Machine-learning estimates:

crystal & space group & functional & result \\
\hline
YPt & No. 62 & ML-r2SCAN meta-GGA & mean phonon frequency 111 cm^-1 \\
RhAu$_{2}$Zn & No. 123 & ML-r2SCAN meta-GGA & density of states at the Fermi level with spin-orbit coupling 0.54 per eV per atom \\
Na2MoO3 & P-3 & ML-r2SCAN meta-GGA & pressure derivative of the band gap -8 meV/GPa \\
CdCe$_{2}$PN$_{5}$ & No. 140 & ML-r2SCAN meta-GGA & ΔE(VB1–VB2) 0.18 eV \\